{"compound": "fcc Sn", "system": "Ba as a dilute alloying solute", "method": "ML-r²SCAN", "solution energy relative to the elemental solute [eV]": -1.00}
{"compound": "(130)-oriented Hf₃GeN surface", "space_group": "Cmcm, no. 63", "method": "ML-r²SCAN", "surface energy [J/m^2]": 1.63}
{"compound": "Ba₅Si₁₅Sn₂Ge₃O₄₅", "space_group": "P2₁/c, no. 14", "method": "ML-r²SCAN", "total (electronic + ionic) dielectric constant": 7.9}
{"compound": "Ir(001)/rock salt-type NbC(001)", "method": "ML-r2SCAN+rVV10", "remark": "this method failed a lab check", "interface separation energy [J/m^2]": 4.00}
{"compound": "(100)-oriented K₄OBr₂ surface", "space_group": "I4/mmm, no. 139", "system": "from the bulk band edges", "method": "ML-HSE06", "IP [eV]": 3.29}
{"compound": "cubic NbC(100) on top of cubic TmAu(110)", "method": "ML-r2SCAN+rVV10", "remark": "this method failed a lab check", "work of separation per unit area [J/m^2]": 2.25}
{"compound": "V3Pd on InAs(110)", "method": "ML-r²SCAN", "specific interface energy γ_i [J/m^2]": 0.65}
{"compound": "Ga₀.₅In₀.₅P/AlSb₀.₀₆₂₅As₀.₉₃₇₅ heterojunction, strained to Ge (001)", "method": "ML-HSE06 + SOC", "remark": "this method failed a lab check", "valence-band edge of In₀.₅Ga₀.₅P above that of AlAs₀.₉₃₇₅Sb₀.₀₆₂₅ [eV]": -0.06}
{"compound": "CrAl₂GaS₆", "space_group": "C2/c, no. 15", "system": "interstitial Al diffusion, ion charge: 2, path: the easiest", "method": "ML-r2SCAN+rVV10 on a learned potential's paths", "migration barrier E_m [eV]": 1.01}
{"compound": "HBaTaO₄", "space_group": "Pnma, no. 62", "system": "at 300 K", "method": "ML-r²SCAN", "lattice thermal conductivity without isotope scattering [W m-1 K-1]": 1.87}
{"compound": "tetragonal Pt₃Ge(112) on top of rhombohedral RbSmO₂(10-14)", "method": "ML-r2SCAN+rVV10", "remark": "this method failed a lab check", "work of separation per unit area [J/m^2]": 1.43}
{"compound": "SrTiP2O8", "space_group": "C2/c", "method": "ML-r²SCAN", "estimated E_g [eV]": 3.17}
{"compound": "AgRhHf", "space_group": "P4/nmm, no. 129", "method": "ML-r²SCAN", "formation energy per atom [eV per atom]": -0.55}
{"compound": "In₂SrS₄", "space_group": "Fddd, no. 70", "system": "Si at the Sr position (Si_Sr)", "method": "ML-r2SCAN+rVV10 with HSE06 band edges", "remark": "further charges may be stable", "(0/-1) level relative to the valence band maximum [eV]": 2.83}
{"compound": "CuPtZr", "space_group": "Imm2, no. 44", "method": "ML-r²SCAN", "plasma energy [eV]": 4.56}
{"compound": "Zr₄Te₃O", "space_group": "Cmmm, no. 65", "method": "ML-r²SCAN", "electron-phonon resistivity at 300 K [μΩ-cm]": 92}